Surrogate-model predictions

{"compound": "HfO2", "space_group": "Pca21", "system": "O-site N with an adjacent O vacancy with charge +1, polar orthorhombic", "method": "ML-estimated r2SCAN", "hopping barrier for long-range diffusion [eV]": 1.25}
{"compound": "quartz (SiO2)", "space_group": "P3221", "system": "extra O atom between lattice sites and a single K interstitial side by side", "method": "ML-HSE06", "remark": "shallow levels aren't counted", "energy of the +2/+1 transition below the conduction band bottom [eV]": 7.78}
{"compound": "bulk 2H-WS2", "system": "vacant tungsten site beside a Ga_W substitution", "method": "ML-HSE06", "binding energy (positive if they attract) (Ga_W(0) + v_W(0) → Ga_W–v_W(0)) [eV]": 1.13}
{"compound": "silicon", "system": "Ag on Si's site next to interstitial Cr", "method": "surrogate HSE06", "binding energy (positive if they attract) (Ag_Si(-2) + Cr_i(+1) → Ag_Si–Cr_i(-1)) [eV]": 1.64}
{"compound": "Al2O3", "system": "mobile interstitial Cr carrying total charge +2, θ-phase", "method": "ML-predicted HSE06", "energy barrier for diffusion (excluding formation) [eV]": 0.83}
{"compound": "zircon-type ZrSiO4", "system": "Mg-on-Si substitution next to As on the O sublattice", "method": "ML-HSE06", "remark": "shallow levels aren't counted", "(-2/-3) level measured from the valence band maximum [eV]": 4.26}
{"compound": "wurtzite AlN", "space_group": "P63mc", "system": "Sr_Al substitutional defect adjacent to substitutional In on the Al site", "method": "ML-HSE06", "complex binding energy, In_Al(0) + Sr_Al(+2) → In_Al–Sr_Al(+2) [eV]": -0.1}
{"compound": "zinc-blende AlAs", "system": "+1 state of F in interstitial configuration", "method": "ML-estimated HSE06", "migration enthalpy [eV]": 1.82}